Mg2PdSi in Fm-3m
functional: ML-r2SCAN
ω_p: 6.5 eV

glassy silicon lanthanum oxynitride (La/(Si+La) = 0.23, N/(N+O) = 0.34)
functional: ML-HSE06
remark: a learned potential made the glass
predicted E_g (with band tails): 4.4 eV

Zr2Ga in C222, Zr migration by the vacancy mechanism, path: the easiest
functional: ML-r²SCAN on a learned potential's paths
migration barrier: 0.8 eV

LuB2 on Si(001)
functional: ML-r²SCAN with HSE06 band edges
remark: this method failed a lab check
electron injection barrier: 0.3 eV